Surrogate-model predictions for real and hypothetical materials (not simulated directly)

ML-r2SCAN with HSE06 band edges run on Ba2GaNbO6 (space group Fm-3m), V on Nb's site (remark: further charges may be stable) finished: acceptor ionization energy (0/1-) = 2.72 eV
ML-DFT-HSE06 run on Ca3In2P4 (space group C2/c), In on the P site (InP) (remark: further charges may be stable) finished: acceptor ionization energy (0/1-) = 0.64 eV
ML-r2SCAN with HSE06 band edges run on In2SiSe (space group I-42d), Si vacancy (VSi) (remark: further charges may be stable) finished: acceptor ionization energy (0/1-) = 0.80 eV
ML-DD-RSH-CAM run on Bi2SeTe3 (space group P3m1), Te vacancy (remark: further charges may be stable) finished: acceptor ionization energy (0/1-) = 0.41 eV
ML-r2SCAN with HSE06 band edges run on BaSnO3 (space group Pm-3m), N on O's site (remark: further charges may be stable) finished: acceptor ionization energy (0/1-) = 2.28 eV
ML-DFT-HSE06 run on KBiMo2O8 (space group P-3m1), O vacancy (remark: further charges may be stable) finished: acceptor ionization energy (0/1-) = 4.15 eV
ML-DD-RSH-CAM run on ordered CaSe0.2S0.8 (space group C2/m), Na atom occupying a Ca lattice site (NaCa) (remark: further charges may be stable) finished: acceptor ionization energy (0/1-) = 0.56 eV
ML-r2SCAN+rVV10 with HSE06 band edges run on As2Se3 (space group P21/c), Se vacancy (VSe) (remark: further charges may be stable) finished: acceptor ionization energy (0/1-) = 1.68 eV
ML-r2SCAN with HSE06 band edges run on Na2Cu2(SO4)3 (space group Pbcn), Na on the Cu site (NaCu) (remark: further charges may be stable) finished: acceptor ionization energy (0/1-) = 2.64 eV
ML-r2SCAN with HSE06 band edges run on Ba2SiO4 (space group Pnma), N atom occupying an O lattice site (NO) (remark: further charges may be stable) finished: acceptor ionization energy (0/1-) = 2.72 eV
ML-DFT-HSE06 run on BaCu2O2 (space group I41/amd), H in an interstitial position (H_i) (remark: further charges may be stable) finished: acceptor ionization energy (0/1-) = 2.02 eV
ML-DFT-HSE06 run on RbK2Au3P2 (space group R-3m), Au vacancy (VAu) (remark: further charges may be stable) finished: acceptor ionization energy (0/1-) = 0.59 eV
ML-r2SCAN with HSE06 band edges run on C15H17N3O (space group P-1), interstitial H (H_i) (remark: further charges may be stable) finished: acceptor ionization energy (0/1-) = 2.73 eV
ML-r2SCAN with HSE06 band edges run on AgAlS2 (space group I-42d), Al on S's site (remark: further charges may be stable) finished: acceptor ionization energy (0/1-) = 2.35 eV
ML-DD-RSH-CAM run on ordered Hf0.5Ti0.5O2 (space group P2/c), H in an interstitial position (H_i) (remark: further charges may be stable) finished: acceptor ionization energy (0/1-) = 5.05 eV
ML-r2SCAN with HSE06 band edges run on ordered Ba0.5Ca0.5CO3 (space group P321), N atom occupying an O lattice site (NO) (remark: further charges may be stable) finished: acceptor ionization energy (0/1-) = 2.80 eV
ML-DFT-HSE06 run on ErPO4 (space group I41/amd), N on O's site (remark: further charges may be stable; 4f levels left out) finished: acceptor ionization energy (0/1-) = 2.86 eV
ML-r2SCAN+rVV10 with HSE06 band edges run on SnS2 (space group P-3m1), Ru atom occupying a Sn lattice site (RuSn) (remark: further charges may be stable) finished: acceptor ionization energy (0/1-) = 1.81 eV
ML-r2SCAN with HSE06 band edges run on Sr3Al2P4 (space group C2/c), Ge atom occupying a P lattice site (GeP) (remark: further charges may be stable) finished: acceptor ionization energy (0/1-) = 0.75 eV
ML-r2SCAN+rVV10 with HSE06 band edges run on ordered MoSe0.5S1.5 (space group P3m1), Se vacancy (VSe) (remark: further charges may be stable) finished: acceptor ionization energy (0/1-) = 0.95 eV
ML-r2SCAN+rVV10 with HSE06 band edges run on BiI3 (space group R-3), Se atom occupying an I lattice site (SeI) (remark: further charges may be stable) finished: acceptor ionization energy (0/1-) = 0.92 eV
ML-DD-RSH-CAM run on PbMg7Hg4Zn4S16 (space group I-4), Tl atom occupying a Pb lattice site (TlPb) (remark: further charges may be stable) finished: acceptor ionization energy (0/1-) = 1.34 eV
ML-r2SCAN+rVV10 with HSE06 band edges run on BS2 (space group P21/c), F atom occupying a S lattice site (FS) (remark: further charges may be stable) finished: acceptor ionization energy (0/1-) = 1.62 eV
ML-DFT-HSE06 run on PtS2 (space group R-3m), H in an interstitial position (H_i) (remark: further charges may be stable) finished: acceptor ionization energy (0/1-) = 1.63 eV